Estimates for ideal, clean interfaces

Crystal & Method & Remark & Interfacial work of separation [J/m^2] \\
\hline
P6_3/mmc Zr3Al3C5(0001) with a P-6m2 tantalum nitride (10-11) overlayer & surrogate r2SCAN+rVV10 & - & 2.99 \\
Pm-3m lanthanum aluminate (110) with a Pm-3m SrHg(100) overlayer & surrogate r2SCAN+rVV10 & this method failed a lab check: work of separation & 1.16 \\
Fddd RuAl2(101) with a P6_3/mmc lutetium(0001) overlayer & surrogate r2SCAN+rVV10 & this method failed a lab check: work of separation & 3.31 \\
P63/mcm Y5Si3(0001) on P63/mmc Cr2AlC(0001) & surrogate r2SCAN+rVV10 & - & 3.62 \\
P6/mmm aluminum diboride (0001) with a Cmcm zirconium monosilicide (010) overlayer & surrogate r2SCAN+rVV10 & - & 2.99 \\
Fm-3m calcium fluoride (110) with a P-3m1 BaMg2P2(0001) overlayer & surrogate r2SCAN+rVV10 & - & 1.06 \\
Pm-3n trichromium silicide (100) with a Fm-3m hafnium carbide (100) overlayer & surrogate r2SCAN+rVV10 & - & 3.84 \\
Fm-3m rubidium hexachlorotellurate (100) with a Fm-3m lead(100) overlayer & surrogate r2SCAN+rVV10 & this method failed a lab check: work of separation & 0.19 \\
P6_3/mmc AuSn(10-11) with a R-3m HgIn(10-14) overlayer & surrogate r2SCAN+rVV10 & - & 1.43 \\
Pm-3m BaSnO3(110) on I-4 ZnAl2Te4(100) & surrogate r2SCAN+rVV10 & - & 0.4 \\
calcium(111)/rock salt-type strontium oxide (110) & surrogate r2SCAN+rVV10 & this method failed a lab check: a work of adhesion's change between two substrates & 1.2 \\
R-3m nickel chloride (0001) with a Fm-3m rubidium sulfide (111) overlayer & surrogate r2SCAN+rVV10 & - & 0.24 \\
Pca2_1 zirconia(100) with a P4_132 Ta3Al2C(100) overlayer & surrogate r2SCAN+rVV10 & this method failed a lab check: work of separation & 2.39 \\
R32 nickel subsulfide (01-12) with a Pm-3n Nb3Pt(110) overlayer & surrogate r2SCAN+rVV10 & - & 4.39 \\
P6/mmm YGa2(0001) with a C2/m niobium diantimonide (001) overlayer & surrogate r2SCAN+rVV10 & - & 2.4 \\
Fd-3m YRh2(100) on Pm-3m ScPt3(110) & surrogate r2SCAN+rVV10 & - & 4.17 \\
titanium nitride (001)/rock salt-type potassium chloride (110) & surrogate r2SCAN+rVV10 & this method failed a lab check: a work of adhesion's change between two substrates & 0.41 \\
P4/mmm TiAlN2(110) [rock salt (100)] with a P-62m tantalum nitride (11-20) overlayer & surrogate r2SCAN+rVV10 & - & 3.46 \\
P21/m HfS3(001) on C2/c SnNb2O6(100) & surrogate r2SCAN+rVV10 & - & 0.2 \\
Cmc2_1 Rb2Se3(010) with a Fm-3m scandium monosulfide (100) overlayer & surrogate r2SCAN+rVV10 & this method failed a lab check: work of separation & 0.52 \\
P3_121 tellurium(10-10) with a P2_13 cobalt monosilicide (100) overlayer & surrogate r2SCAN+rVV10 & this method failed a lab check: work of separation & 1.32 \\
I4_1/a strontium molybdate (001) with an I4/mmm zirconium dihydride (101) overlayer & surrogate r2SCAN+rVV10 & this method failed a lab check: work of separation & 0.87 \\
Fm-3m LaTe(100) on Fm-3m Pd(111) & surrogate r2SCAN+rVV10 & - & 2.99 \\
Pnma BaCu2Se2(101) with a Fm-3m cobalt(111) overlayer & surrogate r2SCAN+rVV10 & this method failed a lab check: work of separation & 1.94 \\
R-3m AgScO2(0001) with a R-3m PdCoO2(01-12) overlayer & surrogate r2SCAN+rVV10 & this method failed a lab check: work of separation & 1.21 \\
Fm-3m lanthanum bismuthide (100) with a Pm-3n V3Sn(110) overlayer & surrogate r2SCAN+rVV10 & - & 2.11 \\
P6222 NbGe2(10-10) on I4/mcm W5Si3(110) & surrogate r2SCAN+rVV10 & - & 3.5 \\
Fd-3m Pd13Te3(111) with a Fd-3m LaRh2(111) overlayer & surrogate r2SCAN+rVV10 & - & 3.67 \\
I4/mmm molybdenum disilicide (110) with a P6_3/mmc niobium gallium carbide (0001) overlayer & surrogate r2SCAN+rVV10 & - & 5.1 \\
F-43m SiGe(110) with a Cmcm SrSn(111) overlayer & surrogate r2SCAN+rVV10 & this method failed a lab check: work of separation & 1.54 \\
Pmn21 Ag3PS4(010) on P41212 TeO2(100) & surrogate r2SCAN+rVV10 & - & 0.21 \\
P63/mmc Pt2B(10-10) on Fd-3m YNi2(111) & surrogate r2SCAN+rVV10 & - & 3.79 \\